Please note that all values here are machine-learned estimates of the indicated method's results, not actual calculations or measurements. Some random noise has been added.

Estimated r²SCAN | the interface between Ag(001) and V-ended cubic perovskite-type SrVO3(001) containing Cl at 0.44 monolayer coverage (remark: not checked against measurements) | relaxed separation work | 0.39 J m⁻²
Method: estimated r²SCAN+rVV10; property: relaxed separation energy per unit area; structure: Ti-ended aluminium diboride-type TiB2(0001) coated with Al(001), with 1/4 ML of Mn at the boundary (remark: this method has passed no lab check, and failed one on pairs that react); value: 4.2 J m⁻².
The short answer is that the estimated r²SCAN+rVV10 separation energy per unit area (after relaxation, impurity kept on the side that minimizes the energy) for Co(0001) on Al-ended 211 MAX-type Ti2AlC(0001) with 6.9 atoms of H per square nanometre trapped beneath the film (remark: this method has passed no lab check, and failed one on pairs that react) is 3.1 J m⁻².
The work of separation (relaxed, with the impurity staying on whichever surface gives the lower energy) obtained with estimated r²SCAN+rVV10 for an overlayer of Sb(0001) on S-ended 211 MAX-type Ti2SC(0001) with 2.8 atoms of Ti per square nanometre at the buried interface (remark: this method has passed no lab check, and failed one on pairs that react) is 0.83 J m⁻².
The estimated r²SCAN+rVV10 film-substrate work of separation (including relaxation, with the impurity remaining on the surface where it is more stable) for the In(101)/TiSi-ended Mn5Si3-type Ti5Si3(10-11) interface with 8.2 atoms of B per square nanometre (remark: this method has passed no lab check, and failed one on pairs that react) is about 1.3 J m⁻².
We report the estimated r²SCAN+rVV10 interfacial work of separation for Ru(0001) on Si3N4(10-10) (β-silicon nitride type) with an amount of H equivalent to 1/4 ML where the two meet (remark: this method failed its lab check) as 1.7 J m⁻².
For Mg(0001)/CrB-type YSi(010) with a sheet density of 3.1e14 B atoms per cm² between film and substrate (remark: this method has passed no lab check, and failed one on pairs that react), the work of separation (relaxed separated slabs minus the joined interface, per unit area, with the impurity on its preferred side) expected from estimated r²SCAN+rVV10 is 2.1 J m⁻².
The estimated r²SCAN+rVV10 data give the relaxed work of adhesion for the Cu(111)/fluorite-type SrF2(110) junction incorporating 2.1 Cl atoms per square nanometre (remark: this method failed a lab check: a work of adhesion's change between two substrates) as about 0.3 J m⁻².
Here the relaxed interfacial work of separation for La(111)/fluorite-type CaF2(110) with 8.0e14 atoms/cm² of H between film and substrate (remark: this method failed a lab check: a work of adhesion's change between two substrates) is given by estimated r²SCAN+rVV10 as 0.9 J m⁻².
Estimated r²SCAN+rVV10 puts the relaxed separation work (lower of the values for leaving the impurity on the film or on the substrate) for the Cr(110)/TaN(10-10) (tungsten carbide type) interface after the addition of B impurities at 1.1e15 cm⁻² (remark: this method has passed no lab check, and failed one on pairs that react) at 2.20 J m⁻².
Applied to fluorite-type CoSi2(111) covered first with C at 0.71 monolayer coverage and then with Bi(0001) (remark: this method has passed no lab check, and failed one on pairs that react), estimated r²SCAN+rVV10 gives the work of adhesion (energy per area to part the interface into relaxed surfaces, leaving the impurity where the energy is lower) as 0.75 J m⁻².
In this work, the relaxed work of separation (impurity left on the energetically preferred surface) for a layer of Bi(0001) on a substrate of wurtzite-type AlN(10-10) with 8.3e14 O atoms per square centimetre sandwiched between them (remark: not checked against measurements) at the estimated r²SCAN level is 1.09 J m⁻².
Estimated relaxed separation energy per unit area for K(110) deposited over 10.7 atoms/nm² of P on rhombohedral perovskite-type LaAlO3(11-20) (remark: not checked against measurements) (estimated r²SCAN): about 0.2 J m⁻².
Here the relaxed separation work for the Rh(111)/rock salt-type LiF(110) interface after the addition of Cl at 1/4 monolayer coverage (remark: not checked against measurements) is given by estimated r²SCAN as 0.1 J m⁻².
According to estimated r²SCAN+rVV10, the film-substrate work of separation (including relaxation, with the impurity remaining on the surface where it is more stable) for the Ce(001)/C40-type TaSi2(10-11) interface after the addition of an amount of B equivalent to 1.00 ML (remark: this method has passed no lab check, and failed one on pairs that react) equals 3.1 J m⁻².
Here the relaxed work of separation (impurity left on the energetically preferred surface) for a film of In(101) on orthorhombic perovskite-type YAlO3(100) with Si at a coverage of 0.82 ML at the interface (remark: not checked against measurements) is given by estimated r²SCAN as about 0.8 J m⁻².
What does estimated r²SCAN give for the relaxed work of adhesion of an interface holding an amount of C equivalent to 1 ML between Nb(110) and B-ended CuAl2-type Ta2B(001) (remark: not checked against measurements)? 3.43 J m⁻².
Density functional theory with estimated r²SCAN+rVV10 puts the relaxed work of adhesion for Tl(0001) on Ti-ended 211 MAX-type Ti2AlC(0001) with an amount of H equivalent to 1.43 ML between them (remark: this method has passed no lab check, and failed one on pairs that react) at about 0.8 J m⁻².
